Learned estimates of DFT results for real and hypothetical materials (not simulated directly).

Calculations on orthorhombic Cu₂HfGa [Pmmn, orthorhombic] with ML-r2SCAN yield a resistivity times mean free path along worst axis of 19.4 ×10⁻¹⁶ Ω m².
With ML-r2SCAN+U, we obtain for orthorhombic GeHfTeO₆ [Fdd2, orthorhombic] a vibrational free energy (50 K) of 68.6 meV/atom.